Machine-learning estimates, not calculations

Crystal  Symmetry  System  Theory  Remark  Result
wurtzite GaN  P63mc  complex of Li at a Ga site and a vacant Ga site  ML-HSE06  shallow levels aren't counted  ε(0/-1) above the valence band maximum 1.27 eV
Hf0.5Zr0.5O2 in hafnia's polar orthorhombic form, with Hf and Zr in alternate (001) planes  -  zinc in place of one hafnium atom beside beryllium substituting for zirconium  estimated HSE06  shallow levels aren't counted  -1/-2 level, VBM-referenced 1.47 eV
4H-SiC  -  substitutional chlorine on the carbon sublattice next to chlorine in place of one silicon atom  ML-predicted HSE06  shallow levels aren't counted  position of the 0/-1 level above the VBM 2.88 eV
monoclinic HfO2  -  nearest-neighbour configuration of the B-on-Hf substitution and Y substituting for Hf  ML-predicted HSE06  shallow levels aren't counted  0/-2 level relative to the VBM 1.4 eV
bixbyite Y2O3  -  nearest-neighbour configuration of substitutional Ge on the Y site and As occupying one Y site  surrogate HSE06  shallow levels aren't counted  energy of the +3/+1 transition above the valence band top 2.53 eV
alpha-Al2O3  R-3c  La substituting for Al as a nearest neighbour of K substituting for Al  ML-predicted HSE06  shallow levels aren't counted  transition level above valence band (-1/-2) 2.16 eV
wurtzite AlN  P63mc  B occupying one Al site and Sn at a site normally held by Al on neighbouring sites  ML-estimated HSE06  shallow levels aren't counted  +2/+1 charge-state transition energy above the VBM 0 eV
alpha-quartz GeO2  P3121  Sr_Ge substitution beside magnesium in place of one germanium atom  surrogate HSE06  shallow levels aren't counted  thermodynamic 0/-1 level above the valence band 2.71 eV
α-quartz SiO2  P3221  complex of a P_Si substitution and a copper atom at an interstitial site  ML-HSE06  shallow levels aren't counted  transition level above valence band (0/-2) 7.15 eV
diamond cubic Si  -  complex of a substitutional arsenic impurity and a vanadium interstitial  ML-estimated HSE06  shallow levels aren't counted  transition level ε(+/0) measured from the VBM 0.82 eV
monoclinic Ga2O3  -  one In atom in place of a host Ga atom adjacent to the Li_Ga substitutional defect  ML-HSE06  shallow levels aren't counted  E(+1/0) − E_VBM 1.05 eV
sphalerite (ZnS)  -  Si_Zn-Li_i pair  ML-HSE06  shallow levels aren't counted  +3/+1 level, VBM-referenced 1.74 eV
wurtzite ZnO  -  Cd on Zn's site next to Ga on O's site  estimated HSE06  shallow levels aren't counted  transition level above valence band (+1/-1) 1.9 eV
zinc-blende SiGe  -  first-neighbour pair formed by a single Co interstitial and Na substituting for Si, an ordered alloy  surrogate HSE06  shallow levels aren't counted  transition level for 0/-1 relative to the VBM 0.43 eV
zinc-blende GaAs  -  Sn on Ga's site next to interstitial Cl  ML-HSE06  shallow levels aren't counted  E(+2/0) − E_VBM 0.34 eV
germanium  -  Zr occupying one Ge site as a nearest neighbour of the F_i defect  ML-estimated HSE06  shallow levels aren't counted  +1/-1 ionization level above the VBM 0.18 eV
bixbyite In2O3  -  nearest-neighbor pair of substitutional Mo on the In sublattice and Lu substituting for In  ML-HSE06  shallow levels aren't counted  transition level above valence band (+3/+2) 1.63 eV
hexagonal La2O3  -  nearest-neighbor pair of an O interstitial and an extra, interstitial C atom  surrogate HSE06  shallow levels aren't counted  position of the +4/+2 level above the VBM 1.37 eV
diamond  -  complex of a bismuth atom occupying a carbon site and oxygen on the carbon site  ML-predicted HSE06  shallow levels aren't counted  transition level for 0/-1 relative to the VBM 3.47 eV